Estimated by a model fitted to DFT

{"compound": "polar orthorhombic HfO2", "system": "vacant O site beside substitutional W on the Hf sublattice", "method": "ML-predicted HSE06", "remark": "shallow levels aren't counted", "transition level below conduction band (-1/-2) [eV]": 1.32}